Estimates from a network trained on simulations (not first-principles results)

Within ML-r²SCAN, Ba2Ag4ZnZr3 [P-4m2] is found to have an estimated E_gap of 0.00 eV. Lu6HfI10 [P-1] was studied in ML-HSE, where its estimated E_gap equals 0.76 eV. monolayer GaSe on Ta2Se was studied in ML-r2SCAN+rVV10, where its unrelaxed interfacial cleavage energy equals 0.28 J/m^2. Within ML-r²SCAN, CaLa2Ni2 [Cmmm] (remark: without LO-TO splitting) is found to have an ω_max(Γ) of 171 cm^-1. Within ML-r2SCAN+rVV10 with HSE06 band edges, Pnnm PtO2(010) on F-43m YPtSb(110) is found to have a VBO (PtO2 − YPtSb) of -1.26 eV. Within ML-r²SCAN, the (131) surface plane of YSc2P3 [C2/m] is found to have a surface energy of 0.82 J/m^2. Within ML-r2SCAN+rVV10 with HSE06 band edges, monolayer BiOBr on In(101) (remark: this method failed a lab check) is found to have an electron injection barrier of -0.40 eV. Within ML-r²SCAN, RbPbF3 [R3c] is found to have a static dielectric constant ε0 of 12.2.